SiFeRuPt (Pmmm); ML-r2SCAN; reflectivity (450 nm): 52.3 %
MgSr$_{6}$P$_{4}$ (P-6m2); ML-r2SCAN; minimum unscreened ħω_p over polarizations: 0.71 eV
Lu$_{4}$Mg$_{2}$Fe$_{3}$Ni$_{27}$ (P4/mmm); ML-r2SCAN; ratio of bulk to shear moduli (K/G): 2.04
GeBi$_{64}$ (P-43m); ML-r2SCAN; maximum phonon gap width Δω$_{max}$: 5 cm⁻¹